A machine-learned model estimated all of the following values to approximate the stated functional; they are not calculations or measurements. Some random noise has been added.

Note on Sb_Ge-H_Ge in diamond-cubic Ge: binding energy (positive if they attract) (between neutral defects) with ML-HSE06 is 1.7 eV.
The table lists the ML-HSE06 binding energy (energy cost of separating the pair) for neutral defects for Pd on Ge's site next to interstitial F in diamond-cubic Ge (Fd-3m) as 1.00 eV.
The value we adopt for the ML-HSE06 total binding energy (energy released on assembling the neutral cluster from isolated neutral defects) of a vacancy decorated with one Te and two Se on adjacent substitutional sites in diamond cubic Si (Fd-3m) is about 8.51 eV.
The attachment energy (one extra neutral interstitial joining a neutral cluster, positive if bound) that ML-HSE06 assigns to the defect in diamond-cubic Ge (Fd-3m) made by adding interstitial Mo to a vacant site bordered by four Sb in substitutional positions is about 1.5 eV.
Applied to the complex formed when an interstitial Ni atom joins a single NV defect in diamond-cubic Ge, ML-HSE06 gives the interstitial binding energy (relative to the existing neutral cluster and a distant neutral interstitial, positive if bound) as about 2.8 eV.
Note that the ML-HSE06 binding energy E_b (positive means attraction) for neutral defects for a defect pair of a C interstitial defect and a Mn interstitial defect in diamond-cubic Ge is about 2.5 eV.
The ML-HSE06 functional places the total neutral-cluster binding energy for a dopant-vacancy complex of composition AsSn3V in diamond cubic Si (Fd-3m) at about 4.28 eV.
System: a Zr–Ge defect pair (Zr_Si–Ge_Si) in diamond cubic silicon (Fd3̄m); functional: ML-HSE06; binding energy (positive if they attract) (between neutral defects): about 0.15 eV.
